Neural-network predictions for possibly hypothetical materials (not simulated directly).

1. AgCd₂AlTe₄ [Pmn2₁, no. 31]: ML-HSE06+D3 predicted band-gap energy 1.89 eV
2. KU3O9 [P6/mmm]: ML-HSE06 predicted band-gap energy 1.62 eV
3. PbAg₂F₆ [P-31m, no. 162]: ML-HSE06 predicted band-gap energy 0.94 eV
4. NbZnInTe₄ [P-3m1, no. 164]: ML-HSE06+D3 predicted band-gap energy 0.00 eV
5. NiRe₂F₁₁ [Iba2, no. 45]: ML-HSE06 predicted band-gap energy 1.95 eV
6. Sr₂GeTe₄ [P4₂/ncm, no. 138]: ML-DD-RSH-CAM with spin-orbit coupling predicted band-gap energy 1.03 eV
7. K2Sc2HfTe6 [C2/m]: ML-HSE06 predicted band-gap energy 1.19 eV
8. Rb₂KPaF₈ [I-4m2, no. 119]: ML-HSE06 predicted band-gap energy 6.83 eV